Machine-learned estimates follow: all values approximate what the named method would give, and none is a calculation or measurement. Some random noise has been added.

For an interstitial Cr atom at the interface between GdSi2 and Si(001) (remark: an idealized interface), the energy of segregation (dopant at the optimal interface site minus dopant in the semiconductor) expected from estimated r2SCAN is -1.7 eV.
Applied to a single S atom replacing Si at the interface between Pt3In (relaxed from COD 9009698) and Si(110) (remark: an idealized interface), estimated r2SCAN gives the segregation energy (negative when the best interface site is more stable than a site inside the semiconductor) as -2.2 eV.
Property: interface segregation energy; system: Al substituting for Ge at the interface between Zr and Ge(111) (remark: an idealized interface); estimated r2SCAN value: about -0.75 eV.
For reference, the estimated r2SCAN segregation energy (negative when the best interface site is more stable than a site inside the semiconductor) for an interface between amorphous Hf2La2O7 and Si(001) containing an interstitial Mo atom (remark: an idealized interface; a learned potential made the glass) is 0.6 eV.
If you need the interface segregation energy (lowest-energy interface site minus semiconductor bulk site) for a single Mn interstitial at the interface between VN (rock salt) and Si(111) (remark: an idealized interface), estimated r2SCAN gives about -0.8 eV.
The entry for the TaGe2/Si(001) interface with one Li atom in an interstitial position (remark: an idealized interface) records the estimated r2SCAN best-site segregation energy as -0.87 eV.
Question: For a single Ni interstitial at the interface of W (bcc) on Si(001) (remark: an idealized interface), what is the interface segregation energy (lowest-energy interface site minus semiconductor bulk site) in estimated r2SCAN? Answer: -1.58 eV.
What does estimated r2SCAN give for the segregation energy (best interface site versus semiconductor bulk, negative values favour pile-up) of the Sb_Si substitutional defect sitting between the YSi film and the SiGe(001) surface (remark: an idealized interface)? -1.2 eV.
For a system consisting of substitutional In on the Ge site at the interface between Ni3Sn4 (relaxed from COD 2106093) and Ge(110) (remark: an idealized interface), the estimated r2SCAN segregation energy is about -0.8 eV.
For the Ag interstitial at the junction of CaGe (CrB type) and Si(001) (remark: an idealized interface), estimated r2SCAN gives the segregation energy (negative when the best interface site is more stable than a site inside the semiconductor) as about -1.5 eV.
For a system consisting of Sb on a host lattice site in the interfacial region of TiIr3/Si(001) (remark: an idealized interface), the estimated r2SCAN best-site segregation energy (interface minus semiconductor interior) is -0.5 eV.
The interface segregation energy obtained with estimated r2SCAN for the Cu_i defect located at the Si(001)/amorphous Y2O3 boundary (remark: an idealized interface; a learned potential made the glass) is about -0.1 eV.
